These calculated values have been blurred a little, so none is exact.

In the approximate DFT-r2SCAN description of vacancy-assisted diffusion of substitutional P on Ge sites in diamond-cubic germanium (Fd-3m, doubly negative, unpaired electrons: 1) (remark: At the lowest form or the saddle a carrier is only weakly bound, and spreads over much of the supercell), the 3D migration barrier is about 0.86 eV.
In approximate DFT-r2SCAN, the (0 0 1) in-plane migration barrier associated with Li migration by the interstitial mechanism in SiC (P63mc, 4H, charge +1) is about 2.10 eV.
Note on interstitial P (P$_{i}$) diffusion in orthorhombic disilicon dinitride oxide (Cmc2$_{1}$, singly positive): migration barrier E$_{m}$ in the [0 0 1] direction with approximate DFT-r2SCAN is 0.95 eV.
The approximate DFT-r2SCAN value of the 3D migration barrier for interstitial Ru (Ru$_{i}$) diffusion in zinc blende cadmium(II) telluride (F-43m, net charge 0, unpaired electrons: 2) (remark: The search reached its limit of time before it had tried every likely hop, so a lower path is likelier than usual) is 0.06 eV.
When interstitial As (As$_{i}$) diffusion in zircon-type ZrSiO$_{4}$ (I4$_{1}$/amd, singly negative) is treated with approximate DFT-HSE06, the migration barrier E$_{m}$ in the [0 0 1] direction is about 0.89 eV.
According to approximate DFT-HSE06, the migration barrier E$_{m}$ in the [0 0 1] direction for B migration by the interstitial mechanism in Si3N4 (P63/m, β-phase, charge -1) equals 0.9 eV.
For the 3D migration barrier for vacancy-assisted diffusion of substitutional F on O sites in bixbyite scandium sesquioxide (Ia-3, triply positive) (remark: The guest and the vacancy have formal charges of one sign, so they may repel, and be kept together only by the definition), the approximate DFT-HSE06 value is about 1.67 eV.
The approximate DFT-HSE06 data give the migration barrier E$_{m}$ in the [0 0 1] direction for interstitial Co (Co$_{i}$) diffusion in α-quartz germanium(IV) oxide (P3$_{1}$21, doubly positive, unpaired electrons: 3) as 0.2 eV.
Based on approximate DFT-r2SCAN, the 3D migration barrier for interstitial N (N$_{i}$) diffusion in fluorite-type calcium difluoride (Fm-3m, singly negative, unpaired electrons: 2) is estimated at about 1.13 eV.
For the (0 0 1) in-plane migration barrier for Fe migration by the interstitial mechanism in La2O3 (P-3m1, hexagonal, charge +3, unpaired electrons: 5) (remark: The lowest form's or the saddle's largest moves, in the smaller cell and then in HSE06, add up to over 0.8 Å, so HSE06's value is less sure), the approximate DFT-r2SCAN value is about 0.54 eV.
Checked the approximate DFT-r2SCAN 3D migration barrier for vacancy-assisted diffusion of substitutional Al on Mg sites in rock salt magnesium monoxide (Fm-3m, singly negative) and got 2.2 eV.
For reference, the approximate DFT-r2SCAN migration barrier E$_{m}$ in the [0 0 1] direction for interstitial Sn (Sn$_{i}$) diffusion in α-quartz germanium(IV) oxide (P3$_{1}$21, net charge +4) (remark: r2SCAN's barrier changed by -0.35 eV from the smaller supercell to the larger, so it may not be converged in the cell's size) is 0.8 eV.
For the (0 0 1) in-plane migration barrier of interstitial Ni (Ni$_{i}$) diffusion in 4H-carborundum (P6$_{3}$mc, net charge 0), approximate DFT-HSE06 yields about 1.74 eV.
We consider Mn migration by the interstitial mechanism in GaN (P63mc, wurtzite, charge +2, unpaired electrons: 5), for which the approximate DFT-r2SCAN (0 0 1) in-plane migration barrier is 1.6 eV.
Estimated migration barrier E$_{m}$ in the [0 1 0] direction for interstitial Zr (Zr$_{i}$) diffusion in ordered crystalline indium gallium zinc oxide (P2/m, net charge +4) (remark: In r2SCAN a form with the displaced host atom further from the guest, or the host further rearranged, lies up to 0.9 eV below the lowest compact form) (approximate DFT-HSE06): 1.47 eV.
At the approximate DFT-HSE06 level, the 3D migration barrier for interstitial Sn (Sn$_{i}$) diffusion in rhombohedral lanthanum aluminium oxide (R-3c, net charge 0) (remark: r2SCAN's barrier changed by -0.60 eV from the smaller supercell to the larger, so it may not be converged in the cell's size) is about 1.63 eV.
The approximate DFT-r2SCAN value of the 3D migration barrier for W migration by the vacancy mechanism in Ru (P63/mmc, hcp, on Ru's site, paired with a vacancy of Ru) is 2.3 eV.
The 3D migration barrier obtained with approximate DFT-r2SCAN for interstitial C (C$_{i}$) diffusion in fluorite-type nickel disilicide (Fm-3m) is about 1.00 eV.
